Machine-learning estimates, not calculations

- bixbyite In2O3 (Ia-3), Si_In substitutional defect and Ca at a site normally held by In side by side: ML-predicted HSE06 binding energy, neutral complex from neutral partners 2.66 eV
- monoclinic HfO2, substitutional silver on the hafnium sublattice paired with a fluorine atom occupying an oxygen site: ML-predicted HSE06 binding energy of the complex formed via Ag_Hf(-2) + F_O(+1) → Ag_Hf–F_O(-1) 1.14 eV